Machine-learning estimates, not calculations

rutile SnO2 (space group P4_2/mnm), Be interstitial neighboring F incorporated on the O sublattice | estimated hybrid DFT (HSE06) | complex binding energy (positive means attraction) for F_O^1+ + Be_i^2+ + 2 e⁻ → (F_O-Be_i)^1+ -0.32 eV
ZnSe (space group F-43m), Pd_i migration, zinc-blende, q = +1 | ML-predicted DFT (r2SCAN) | migration barrier 0.23 eV
monoclinic HfO2 (space group P2_1/c), O monovacancy neighboring O on the Hf site | ML-predicted hybrid DFT (HSE06) (remark: shallow levels aren't counted) | (2-/3-) thermodynamic transition level above the valence band edge 4.59 eV
theta-Al2O3, vanadium interstitial neighboring a F interstitial | ML-hybrid DFT (HSE06) | complex binding energy (positive means attraction) for Fermi energy at the valence band edge -0.08 eV
hexagonal BN, Sn incorporated on the B sublattice neighboring S incorporated on the N sublattice | surrogate hybrid DFT (HSE06) | complex binding energy (positive means attraction) for Fermi energy at the valence band edge -1.3 eV
zinc-blende SiGe, Sn incorporated on the Si sublattice neighboring B incorporated on the Ge sublattice, ordered alloy | surrogate hybrid DFT (HSE06) | complex binding energy (positive means attraction) for B_Ge^1- + Sn_Si^0 → (B_Ge-Sn_Si)^1- 0.2 eV
MgO (space group Fm-3m), Fe_i migration, rock-salt, q = +1 | ML-hybrid DFT (HSE06) | migration barrier 0.26 eV
InGaZnO4 (space group P2/m), vanadium interstitial neighboring a Zn monovacancy, ordered alloy | ML-hybrid DFT (HSE06) | complex binding energy (positive means attraction) for V_Zn^2- + vanadium_i^2+ → (V_Zn-vanadium_i)^0 3.5 eV
4H-SiC, F interstitial neighboring a C monovacancy | ML-hybrid DFT (HSE06) | complex binding energy (positive means attraction) for neutral pair from neutral constituents 4.31 eV
wurtzite GaN (space group P63mc), Ge on Ga's site next to interstitial Cl | ML-hybrid DFT (HSE06) | complex binding energy (positive means attraction) for Ge_Ga^1+ + Cl_i^0 → (Ge_Ga-Cl_i)^1+ 0.07 eV
wurtzite AlN (space group P63mc), As on Al's site next to Zr on Al's site | ML-hybrid DFT (HSE06) | complex binding energy (positive means attraction) for neutral pair from neutral constituents 1 eV
HfZrO4 (space group Pc), Sr on Hf's site next to interstitial Mn, an ordered alloy | ML-hybrid DFT (HSE06) (remark: shallow levels aren't counted) | (1-/2-) thermodynamic transition level above the valence band edge 3.99 eV
Si-I, Li interstitial neighboring substitutional Ag | ML-hybrid DFT (HSE06) (remark: shallow levels aren't counted) | (1-/2-) thermodynamic transition level above the valence band edge 1.12 eV
zinc-blende InP (space group F-43m), Na interstitial neighboring Be incorporated on the In sublattice | estimated hybrid DFT (HSE06) | complex binding energy (positive means attraction) for Fermi energy at the conduction band edge 0.39 eV
Cu2O (space group Pn-3m), C on O's site next to Mg on Cu's site | ML-estimated hybrid DFT (HSE06) | complex binding energy (positive means attraction) for C_O^1- + Mg_Cu^0 → (C_O-Mg_Cu)^1- 1.26 eV
3C-GaP, Li interstitial neighboring Si incorporated on the Ga sublattice | ML-hybrid DFT (HSE06) | complex binding energy (positive means attraction) for Si_Ga^1+ + Li_i^1+ + 2 e⁻ → (Si_Ga-Li_i)^0 -0.18 eV